Machine-learning estimates for materials that may not exist (not calculations):

When Sc2PdZn9 (space group R-3m) is calculated with ML-r²SCAN, the bulk modulus B0 is 104 GPa.